* Ca₂Si₅N₈ (Cc), Be interstitial defect (Beᵢ): ML-HSE06 hybrid DFT (remark: further charges may be stable) (1+/0) charge transition level above the VBM 3.9 eV
* HgS (P3₂21), Sn at the S position (SnS): ML-r2SCAN+rVV10 with HSE06 band edges (remark: further charges may be stable) (1+/0) charge transition level above the VBM 1.2 eV
* Ag2Al2Se3S (C2), Ti on Al's site: ML-HSE06 hybrid DFT (remark: further charges may be stable) (1+/0) charge transition level above the VBM 0.9 eV
* Mg3ZnS4 (P-43m), S on Zn's site: ML-DD-RSH-CAM (remark: further charges may be stable) (1+/0) charge transition level above the VBM 1.6 eV
* Ba3SrZn2Mo2O12 (R3m), Ca on Sr's site: ML-HSE06 hybrid DFT (remark: further charges may be stable) (1+/0) charge transition level above the VBM 0.7 eV
* CaTeO₄ (I4₁/a), O-site vacancy (VO): ML-r2SCAN with HSE06 band edges (remark: further charges may be stable) (1+/0) charge transition level above the VBM 1.6 eV
* Zn₇MgS₈ (F4̄3m), S self-interstitial (Sᵢ): ML-r2SCAN with HSE06 band edges (remark: further charges may be stable) (1+/0) charge transition level above the VBM 0.6 eV
* TbErAg2Se4 (Cmm2), iron on the erbium site: ML-r2SCAN with HSE06 band edges (remark: further charges may be stable; 4f levels left out) (1+/0) charge transition level above the VBM 0.0 eV
* SrS (Fm3̄m), S-site vacancy (VS): ML-r2SCAN+rVV10 with HSE06 band edges (remark: further charges may be stable) (1+/0) charge transition level above the VBM 2.9 eV
* In₂Ge₂O₇ (Fd3̄m), P at the Ge position (PGe): ML-HSE06 hybrid DFT (remark: further charges may be stable) (1+/0) charge transition level above the VBM 3.2 eV
* Sc2MoN4 (R3m), N vacancy: ML-HSE06 hybrid DFT (remark: further charges may be stable) (1+/0) charge transition level above the VBM 1.7 eV
* ScAsO4 (I41/amd), Cl on O's site: ML-HSE06 hybrid DFT (remark: further charges may be stable) (1+/0) charge transition level above the VBM 3.8 eV
* Zr₂Hf₂K₂As₃N₃ (P2₁), N self-interstitial (Nᵢ): ML-HSE06 hybrid DFT (remark: further charges may be stable) (1+/0) charge transition level above the VBM 0.1 eV
* beta-BeO, O-site vacancy (VO): ML-r2SCAN with HSE06 band edges (remark: further charges may be stable) (1+/0) charge transition level above the VBM 4.2 eV
* VScO₄ (I4₁/amd), F at the O position (F_O): ML-HSE06 hybrid DFT (remark: further charges may be stable) (1+/0) charge transition level above the VBM 3.0 eV
* AlCu₃P₂ (P4₂/mcm), P self-interstitial (Pᵢ): ML-r2SCAN with HSE06 band edges (remark: further charges may be stable) (1+/0) charge transition level above the VBM 0.4 eV